Surrogate-model predictions

low quartz (silica), H in an interstitial position paired with vanadium in an interstitial position by ML-predicted HSE06 -> binding energy (positive if they attract) (between neutral defects) 3.34 eV
4H-SiC, Be_C-Re_C complex by estimated HSE06 -> binding energy at E_F = the valence band's top 0.9 eV
wurtzite ZnO, complex of calcium in place of one zinc atom and phosphorus on the oxygen site by surrogate HSE06 -> association energy for Ca_Zn(0) + P_O(+1) → Ca_Zn–P_O(+1) -0.06 eV
C (Fd-3m), nearest-neighbor pair of Se on the C site and P at a C site by ML-predicted HSE06 -> binding energy (attraction positive) for P_C(0) + Se_C(0) → P_C–Se_C(0) 0.8 eV
cubic In2O3, Li occupying one In site next to the Na_In substitutional defect by ML-HSE06 (remark: shallow levels aren't counted) -> transition level below conduction band (-2/-3) 0.67 eV
zinc-blende SiGe (F-43m), B on Si's site next to O on Ge's site, an ordered alloy by surrogate HSE06 -> binding energy (attraction positive) for B_Si(-1) + O_Ge(+1) → B_Si–O_Ge(0) 0.73 eV
zinc-blende ZnTe, O_Te with a neighbouring V_Te, q = -2 by surrogate r2SCAN -> migration energy 2.08 eV
polar orthorhombic HfO2, complex of Ba substituting for Hf and C at an O site by surrogate HSE06 (remark: shallow levels aren't counted) -> transition level above valence band (-2/-4) 4.13 eV